{"formula": "α-In2Se3 monolayer (tetrahedral In down)/Td-MoTe2", "xc": "ML-r2SCAN+rVV10 with HSE06 band edges", "remark": "this method failed a lab check", "electron barrier [eV]": 0.81}
{"formula": "MoSSe monolayer (S side down)/TiN(100)", "xc": "ML-r2SCAN+rVV10 with HSE06 band edges", "remark": "this method failed a lab check", "electron barrier [eV]": 0.14}
{"formula": "SnS2 monolayer/V(110)", "xc": "ML-r2SCAN+rVV10 with HSE06 band edges", "remark": "this method failed a lab check", "electron barrier [eV]": 1.04}
{"formula": "WS2 monolayer/ZrN(100)", "xc": "ML-r2SCAN+rVV10 with HSE06 band edges", "remark": "this method failed a lab check", "electron barrier [eV]": 0.20}